Approximate values: calculated results with some random noise added.

Question: For N incorporated on the As sublattice at the Al₀.₂₅Ga₀.₇₅As-on-GaAs(001) interface (areal density 1.56 × 10¹⁴ cm⁻²), what is the energy relative to the main interface site (in place of As, in the first atomic layer of Al0.25Ga0.75As) in approximate HSE06? Answer: about 0.04 eV.
For a system consisting of the Ge/Si(001) heterojunction with Cu incorporated interstitially at the interface (areal density 1.69 × 10¹⁴ cm⁻²) (remark: another sort of site lies lower), the approximate HSE06 energy relative to the main interface site (as an interstitial, in the interior of Ge) is 0.40 eV.
Property: energy relative to the main interface site (as an interstitial, in the interior of In0.5Ga0.5P); system: an interstitial copper atom at the interface of In₀.₅Al₀.₅P grown on (001)-oriented In₀.₅Ga₀.₅P (areal density 1.55 × 10¹⁴ cm⁻²); approximate HSE06 value: about 0.06 eV.
Going by approximate r2SCAN, the energy relative to the main interface site (in place of Si, in the first atomic layer of Si) for the Ge/Si(111) heterostructure with an interfacial Ge or Si atom replaced by Te (areal density 1.95 × 10¹⁴ cm⁻²) should be 0.04 eV.
The approximate r2SCAN functional places the energy relative to the main interface site (in place of Ga, in the interior of In0.5Ga0.5As) for Cd in place of Ga or In at the interface of In0.5Ga0.5As on InP(001) (1.43×10¹⁴ per cm²) at about -0.11 eV.
According to approximate r2SCAN, the energy relative to the main interface site (in place of Ge, in the second atomic layer of Si0.75Ge0.25) for Se in place of Ge or Si at the interface of Si0.75Ge0.25 on Si(001) (1.69×10¹⁴ per cm²) (remark: the alloy is an ordered stand-in) equals -0.04 eV.
The energy relative to the main interface site (in place of Ge, in the first atomic layer of Ge) obtained with approximate r2SCAN for the Ge/Si(001) heterostructure with an interfacial Ge or Si atom replaced by Bi (areal density 1.69 × 10¹⁴ cm⁻²) is about 0.1 eV.
Note on Cd_Ga or Cd_In at the In₀.₅Ga₀.₅P/GaAs(001) interface (areal density 1.56 × 10¹⁴ cm⁻²): energy relative to the main interface site (in place of Ga, in the second atomic layer of GaAs) with approximate HSE06 is about 0.0 eV.
